{"compound": "film of Fm-3m SrF2(111) on P6322 BaAl2O4(0001)", "method": "ML-r2SCAN+rVV10 with HSE06 band edges", "valence offset (film less substrate) [eV]": -2.39}
{"compound": "film of P-3m1 SnSe2(0001) on Fm-3m MgO(100)", "method": "ML-r2SCAN+rVV10 with HSE06 band edges", "valence offset (film less substrate) [eV]": 0.25}
{"compound": "Fm-3m LiBr(100) on Fm-3m Mg2Si(111)", "method": "ML-r2SCAN+rVV10 with HSE06 band edges", "valence offset (film less substrate) [eV]": -4.01}
{"compound": "film of Fm-3m LiCl(100) on Amm2 BaTiO3(100)", "method": "ML-r2SCAN+rVV10 with HSE06 band edges", "valence offset (film less substrate) [eV]": 0.11}
{"compound": "film of I41/a BaMoO4(001) on F-43m CdS(110)", "method": "ML-r2SCAN+rVV10 with HSE06 band edges", "valence offset (film less substrate) [eV]": -2.05}
{"compound": "film of Fm-3m LiF(100) on Fm-3m K2Te(110)", "method": "ML-r2SCAN+rVV10 with HSE06 band edges", "valence offset (film less substrate) [eV]": -5.15}
{"compound": "Fm-3m Na2O(110) on Fddd Sc2Se3(001)", "method": "ML-r2SCAN+rVV10 with HSE06 band edges", "valence offset (film less substrate) [eV]": -1.66}
{"compound": "P63/mmc MoS2(0001) on R-3c LaAlO3(10-14)", "method": "ML-r2SCAN+rVV10 with HSE06 band edges", "valence offset (film less substrate) [eV]": 1.88}
{"compound": "film of P-3m1 SrZn2P2(10-11) on Pbca HfO2(010)", "method": "ML-r2SCAN+rVV10 with HSE06 band edges", "valence offset (film less substrate) [eV]": 4.02}
{"compound": "film of I-42d AgAlSe2(101) on Pnma YCrO3(100)", "method": "ML-r2SCAN+rVV10 with HSE06 band edges", "valence offset (film less substrate) [eV]": 1.51}
{"compound": "film of Fm-3m LiCl(100) on Cmc21 Ca3Ti2O7(100)", "method": "ML-r2SCAN+rVV10 with HSE06 band edges", "valence offset (film less substrate) [eV]": -0.74}
{"compound": "film of Pm-3m SrMnO3(100) on F-43m InP(111)A, fit 2", "method": "ML-r2SCAN+rVV10 with HSE06 band edges", "valence offset (film less substrate) [eV]": -1.09}